Calculated results with some random noise added

Task: estimate the approximate hybrid DFT (HSE06) result for the Si$_{Hf}$ defect in o-hafnium oxide (Pca2$_1$, orthorhombic).
Answer: E(0/+1) - E$_{VBM}$ 0.74 eV